Properties predicted by machine learning for real and hypothetical materials (not simulated directly):

Calculations on the interface of ZnxCd1−xSe (x = 0.4375) with In0.3125Al0.6875As0.5625Sb0.4375 grown on InP0.8125Sb0.1875(001) with ML-HSE06 + spin-orbit coupling (remark: this method failed a lab check) yield a barrier height for holes going from Zn0.4375Cd0.5625Se to In0.3125Al0.6875As0.5625Sb0.4375 of -0.93 eV.
Calculations on the interface of Al0.875Ga0.125As0.875P0.125 with InxGa1−xAs (x = 0.75) grown on GaAs(001) with ML-HSE06 + spin-orbit coupling (remark: this method failed a lab check) yield a barrier height for holes going from Al0.875Ga0.125As0.875P0.125 to In0.75Ga0.25As of -0.79 eV.
Calculations on the interface of AlAs0.3125P0.5625Sb0.125 with GaAs1−xPx (x = 0.6875) grown on GaAs0.25P0.75(001) with ML-HSE06 + spin-orbit coupling (remark: this method failed a lab check) yield a barrier height for holes going from AlAs0.3125P0.5625Sb0.125 to GaAs0.3125P0.6875 of -0.06 eV.
Calculations on the interface of In0.125Al0.875P0.6875Sb0.3125 with Si1−xGex (x = 0.09375) grown on Si0.5Ge0.5(001) with ML-HSE06 + spin-orbit coupling (remark: this method failed a lab check) yield a barrier height for holes going from In0.125Al0.875P0.6875Sb0.3125 to Si0.90625Ge0.09375 of 0.15 eV.
Calculations on the interface of GaAs1−xPx (x = 0.3125) with Pt grown on GaP(001) with ML-HSE06 + spin-orbit coupling (remark: this method failed a lab check) yield a barrier height for holes going from GaAs0.6875P0.3125 to Pt of 0.17 eV.
Calculations on Si0.78125Ge0.21875/Si0.1875Ge0.75Sn0.0625 on Si(001) with ML-HSE06 + spin-orbit coupling (remark: this method failed a lab check) yield a barrier height for holes going from Si0.78125Ge0.21875 to Si0.1875Ge0.75Sn0.0625 of -0.77 eV.
Calculations on the interface of GaAs1−xPx (x = 0.125) with AlAs1−xPx (x = 0.9375) grown on GaP(001) with ML-HSE06 + spin-orbit coupling (remark: this method failed a lab check) yield a barrier height for holes going from GaAs0.875P0.125 to AlAs0.0625P0.9375 of 1.19 eV.
With ML-HSE06 + spin-orbit coupling, we obtain for the interface of CdS1−xSex (x = 0.375) with GaAs grown on ZnTe(001) (remark: this method failed a lab check) a barrier height for holes going from CdS0.625Se0.375 to GaAs of -1.25 eV.
Calculations on the interface of AlAs0.1875P0.5Sb0.3125 with Al0.875Ga0.125As0.5625P0.4375 grown on AlP(001) with ML-HSE06 + spin-orbit coupling (remark: this method failed a lab check) yield a barrier height for holes going from AlAs0.1875P0.5Sb0.3125 to Al0.875Ga0.125As0.5625P0.4375 of 0.70 eV.
With ML-HSE06 + spin-orbit coupling, we obtain for Si0.59375Ge0.40625/Si0.4375Ge0.4375Sn0.125 on AlAs0.4375Sb0.5625(001) (remark: this method failed a lab check) a barrier height for holes going from Si0.59375Ge0.40625 to Si0.4375Ge0.4375Sn0.125 of -0.07 eV.
With ML-HSE06 + spin-orbit coupling, we obtain for the interface of HgxMg1−xSe (x = 0.375) with Al0.9375Ga0.0625As0.8125Sb0.1875 grown on InP(001) (remark: this method failed a lab check) a barrier height for holes going from Hg0.375Mg0.625Se to Al0.9375Ga0.0625As0.8125Sb0.1875 of -0.87 eV.
With ML-HSE06 + spin-orbit coupling, we obtain for the interface of In0.1875Ga0.8125As0.75P0.25 with AlxGa1−xAs (x = 0.8125) grown on AlP0.75Sb0.25(110) (remark: this method failed a lab check) a barrier height for holes going from In0.1875Ga0.8125As0.75P0.25 to Al0.8125Ga0.1875As of 0.42 eV.
With ML-HSE06 + spin-orbit coupling, we obtain for the interface of InxGa1−xAs (x = 0.375) with AlAs1−xSbx (x = 0.4375) grown on InP(001) (remark: this method failed a lab check) a barrier height for holes going from In0.375Ga0.625As to AlAs0.5625Sb0.4375 of 0.13 eV.
Calculations on the interface of In0.5Ga0.5As0.875Sb0.125 with InxGa1−xSb (x = 0.3125) grown on GaSb(110) with ML-HSE06 + spin-orbit coupling (remark: this method failed a lab check) yield a barrier height for holes going from In0.5Ga0.5As0.875Sb0.125 to In0.3125Ga0.6875Sb of -0.50 eV.
Calculations on AlAs0.5Sb0.5/Al0.5Ga0.5As0.6875Sb0.3125 on InP(110) with ML-HSE06 + spin-orbit coupling (remark: this method failed a lab check) yield a barrier height for holes going from AlAs0.5Sb0.5 to Al0.5Ga0.5As0.6875Sb0.3125 of -0.15 eV.
With ML-HSE06 + spin-orbit coupling, we obtain for the interface of InxGa1−xSb (x = 0.3125) with In0.0625Al0.9375As0.375Sb0.625 grown on InAs(001) (remark: this method failed a lab check) a barrier height for holes going from In0.3125Ga0.6875Sb to In0.0625Al0.9375As0.375Sb0.625 of 0.69 eV.
Calculations on the interface of GaP1−xSbx (x = 0.125) with AlxGa1−xP (x = 0.6875) grown on GaAs(110) with ML-HSE06 + spin-orbit coupling (remark: this method failed a lab check) yield a barrier height for holes going from GaP0.875Sb0.125 to Al0.6875Ga0.3125P of 0.65 eV.
Calculations on the interface of InxAl1−xAs (x = 0.4375) with InxGa1−xAs (x = 0.75) grown on In0.3125Ga0.6875As(110) with ML-HSE06 + spin-orbit coupling (remark: this method failed a lab check) yield a barrier height for holes going from In0.4375Al0.5625As to In0.75Ga0.25As of -0.43 eV.
With ML-HSE06 + spin-orbit coupling, we obtain for the interface of In0.75Al0.25As0.625P0.375 with AlP1−xSbx (x = 0.6875) grown on Al0.5Ga0.5As0.25Sb0.75(001) (remark: this method failed a lab check) a barrier height for holes going from In0.75Al0.25As0.625P0.375 to AlP0.3125Sb0.6875 of -0.26 eV.
Calculations on the interface of In0.4375Ga0.5625As0.25Sb0.75 with InxGa1−xAs (x = 0.6875) grown on AlSb(110) with ML-HSE06 + spin-orbit coupling (remark: this method failed a lab check) yield a barrier height for holes going from In0.4375Ga0.5625As0.25Sb0.75 to In0.6875Ga0.3125As of 0.38 eV.
Calculations on the interface of In0.125Ga0.875As0.1875Sb0.8125 with In0.6875Ga0.3125As0.125Sb0.875 grown on GaAs(001) with ML-HSE06 + spin-orbit coupling (remark: this method failed a lab check) yield a barrier height for holes going from In0.125Ga0.875As0.1875Sb0.8125 to In0.6875Ga0.3125As0.125Sb0.875 of -0.22 eV.
Calculations on the interface of GaN with In0.125Al0.625Ga0.25N grown on ZnO(0001) with ML-HSE06 + spin-orbit coupling (remark: this method failed a lab check) yield a barrier height for holes going from GaN to In0.125Al0.625Ga0.25N of 0.28 eV.
Calculations on the interface of AlxGa1−xAs (x = 0.6875) with InxAl1−xAs (x = 0.3125) grown on GaAs(001) with ML-HSE06 + spin-orbit coupling (remark: this method failed a lab check) yield a barrier height for holes going from Al0.6875Ga0.3125As to In0.3125Al0.6875As of -0.14 eV.
Calculations on In0.9375Al0.0625As/Cd0.8125Mg0.1875Se on GaSb(110) with ML-HSE06 + spin-orbit coupling (remark: this method failed a lab check) yield a barrier height for holes going from In0.9375Al0.0625As to Cd0.8125Mg0.1875Se of 0.99 eV.
With ML-HSE06 + spin-orbit coupling, we obtain for the interface of In0.5625Al0.4375As0.0625P0.9375 with AlSb grown on GaAs(110) (remark: this method failed a lab check) a barrier height for holes going from In0.5625Al0.4375As0.0625P0.9375 to AlSb of -1.34 eV.
Calculations on the interface of HgxMg1−xTe (x = 0.5) with MgTe grown on CdTe(001) with ML-HSE06 + spin-orbit coupling (remark: this method failed a lab check) yield a barrier height for holes going from Hg0.5Mg0.5Te to MgTe of 0.61 eV.
Calculations on the interface of In0.25Ga0.75As0.875Sb0.125 with Zn0.9375Mg0.0625Se0.25Te0.75 grown on InP(001) with ML-HSE06 + spin-orbit coupling (remark: this method failed a lab check) yield a barrier height for holes going from In0.25Ga0.75As0.875Sb0.125 to Zn0.9375Mg0.0625Se0.25Te0.75 of 0.34 eV.
Calculations on Ge/Si0.375Ge0.625 on Si0.9375Sn0.0625(001) with ML-HSE06 + spin-orbit coupling (remark: this method failed a lab check) yield a barrier height for holes going from Ge to Si0.375Ge0.625 of 0.41 eV.
Calculations on the interface of ZnS1−xSex (x = 0.6875) with In0.1875Al0.8125As0.5625P0.4375 grown on In0.6875Ga0.3125P(001) with ML-HSE06 + spin-orbit coupling (remark: this method failed a lab check) yield a barrier height for holes going from ZnS0.3125Se0.6875 to In0.1875Al0.8125As0.5625P0.4375 of -0.43 eV.
With ML-HSE06 + spin-orbit coupling, we obtain for the interface of Ge1−xSnx (x = 0.0625) with Si1−xGex (x = 0.46875) grown on Si0.5Ge0.5(001) (remark: this method failed a lab check) a barrier height for holes going from Ge0.9375Sn0.0625 to Si0.53125Ge0.46875 of 0.68 eV.
Calculations on the interface of GaSb with InxAl1−xSb (x = 0.3125) grown on In0.875Al0.125As(001) with ML-HSE06 + spin-orbit coupling (remark: this method failed a lab check) yield a barrier height for holes going from GaSb to In0.3125Al0.6875Sb of 0.20 eV.
Calculations on the interface of In0.25Ga0.75As0.5625Sb0.4375 with In0.6875Ga0.3125P0.5Sb0.5 grown on InP(001) with ML-HSE06 + spin-orbit coupling (remark: this method failed a lab check) yield a barrier height for holes going from In0.25Ga0.75As0.5625Sb0.4375 to In0.6875Ga0.3125P0.5Sb0.5 of 0.03 eV.